Surrogate-model predictions

compound & method & remark & work of separation [J/m^2] \\
\hline
Im-3m Li(111) on R-3m LiPb(11-20) & estimated r2SCAN+rVV10 & - & 1.1 \\
tetragonal TaTe₄(100)/orthorhombic BiF₃(010) & estimated r2SCAN+rVV10 & this method failed a lab check: work of separation & 0.3 \\
cubic ZnSe(110)/orthorhombic Sc₂Te₃(001) & estimated r2SCAN+rVV10 & - & 0.9 \\
cubic InSb(110)/tetragonal Na₂HgO₂(001) & estimated r2SCAN+rVV10 & - & 0.2 \\
CuPd(110) deposited on anti-rutile-type Ti₂N(101) & estimated r2SCAN+rVV10 & this method has passed no lab check, and failed one on pairs that react & 3.5 \\
P-3m1 PtTe2(0001) on Pm-3m PrMg(110) & estimated r2SCAN+rVV10 & - & 1.6 \\
tetragonal TiSb₂(101)/hexagonal Ti₃AlC₂(0001) & estimated r2SCAN+rVV10 & - & 3.3 \\
cubic LiGa(111)/tetragonal NbPd₃(112) & estimated r2SCAN+rVV10 & - & 2 \\
cubic Ag(111)/monoclinic SnNb₂O₆(100) & estimated r2SCAN+rVV10 & this method failed a lab check: work of separation & 0.6 \\
P-3m1 CaMg2As2(10-11) on I4/m Ba2CaWO6(110) & estimated r2SCAN+rVV10 & - & 1.1 \\
tetragonal BaMoO₄(101)/orthorhombic PtF₄(110) & estimated r2SCAN+rVV10 & - & 0.7 \\
tetragonal CaMoO₄(001)/cubic Rb₂SnCl₆(100) & estimated r2SCAN+rVV10 & - & 0.3 \\
rhombohedral Ba₃V₂O₈(011̄2)/monoclinic Gd₃BiO₃(100) & estimated r2SCAN+rVV10 & - & 1.2 \\
tetragonal ZrH₂(101)/tetragonal GeO₂(110) & estimated r2SCAN+rVV10 & this method failed a lab check: work of separation & 2 \\
F-43m SiC(110) on Fddd Sc2S3(001) & estimated r2SCAN+rVV10 & - & 1.1 \\
TiSi₂(010) [Fddd]/rhombohedral Al₂O₃(0001) & estimated r2SCAN+rVV10 & this method failed a lab check: work of separation & 1.2 \\
cubic ScSb(100)/tetragonal GeO₂(100) & estimated r2SCAN+rVV10 & this method failed a lab check: work of separation & 0.5 \\
tetragonal FePd(101)/orthorhombic CaSO₄(001) & estimated r2SCAN+rVV10 & this method failed a lab check: work of separation & 0.6 \\
tetragonal Ti₅Se₄(100)/cubic Au(110) & estimated r2SCAN+rVV10 & - & 1.3 \\
cubic Rh(110)/tetragonal CuGaSe₂(110) & estimated r2SCAN+rVV10 & this method failed a lab check: work of separation & 2.6 \\
cubic NiMnSb(100)/rhombohedral Sr₃V₂O₈(011̄2) & estimated r2SCAN+rVV10 & this method failed a lab check: work of separation & 1.2 \\
F-43m GaSb(100) on F-43m CuI(100) & estimated r2SCAN+rVV10 & - & 0.8 \\
orthorhombic FeAl₃Si₂(100)/cubic ErAs(100) & estimated r2SCAN+rVV10 & - & 1.3 \\
P63/mmc Ru(10-11) on Pm-3m CuAu3(110) & estimated r2SCAN+rVV10 & - & 3.5 \\